Approximate values: calculated results with some random noise added.

Using approximate HSE06, we find that the metastable trap level E_t − E_v (-3/-2) for the magnesium-magnesium pair (Mg(Ti)–Mg(Ti)) in anatase (TiO2) is about 1.48 eV.
Within approximate r2SCAN, the metastable trap level E_t − E_v (-3/-2) for the silicon-nitrogen pair (Si(Hf)–N(i)) in m-HfO2 (remark: the host may rearrange around Si_Hf–N_i(-3)) comes to 1.12 eV.
Using approximate HSE06, we find that the metastable trap level E_t − E_v (0/+1) for the vacancy-hydrogen pair (Va(O)–H(i)) in hexagonal La2O3 (P-3m1) (remark: the atom fills the vacancy) is about 4.95 eV.
The approximate HSE06 metastable trap level E_t − E_v (0/+1) for the carbon-zirconium pair (C(O)–Zr(In)) in bixbyite In2O3 is about 2.16 eV.
In approximate r2SCAN, the metastable trap level E_t − E_v (-4/-3) associated with the magnesium-strontium pair (Mg(Zr)–Sr(Zr)) in baddeleyite (ZrO2) is about 1.49 eV.
[approximate HSE06] The metastable trap level E_t − E_v (+5/+6) for the sulfur-zirconium pair (S(O)–Zr(Hf)) in monoclinic HfO2 (P21/c) (remark: S_O–Zr_Hf(+6) has rearranged away from the named sites; S_O–Zr_Hf(+6) may not be converged) is 1.45 eV.
For the metastable trap level E_t − E_v (-2/-1) of O on F's site next to O on F's site in CaF2 (Fm-3m), approximate HSE06 yields 5.2 eV.
According to approximate HSE06, the metastable trap level E_t − E_v (-2/-1) for the barium-fluorine pair (Ba(Hf)–F(i)) in monoclinic HfO2 (remark: Ba_Hf–F_i can rearrange into a lower defect) equals about 2.63 eV.
Note on the carbon-tantalum pair (C(O)–Ta(Hf)) in ordered Hf0.5Zr0.5O2 (Pc, alloy in an ordered configuration): metastable trap level E_t − E_v (-2/-1) with approximate HSE06 is 5.0 eV.
If you need the metastable trap level E_t − E_v (-3/-2) for C on O's site next to In on Hf's site in monoclinic HfO2 (P21/c), approximate HSE06 gives 3.03 eV.
The value we adopt for the approximate HSE06 metastable trap level E_t − E_v (+2/+3) of the nitrogen-vacancy pair (N(O)–Va(O)) in monoclinic HfO2 is 1.22 eV.
[approximate HSE06] The metastable trap level E_t − E_v (+4/+5) for the fluorine-nitrogen pair (F(O)–N(O)) in anatase (TiO2) is 2.7 eV.
System: the vacancy-hydrogen pair (Va(Si)–H(i)) in Si2N2O (Cmc21) (remark: the host may rearrange around v_Si–H_i(+1); the host may rearrange around v_Si–H_i(0); v_Si–H_i(0) may not be converged); functional: approximate PBE0; metastable trap level E_t − E_v (0/+1): 2.57 eV.
Approximate HSE06 metastable trap level E_t − E_v (0/+1) for the germanium-zirconium pair (Ge(Y)–Zr(Y)) in cubic Y2O3 (Ia-3): about 2.7 eV.
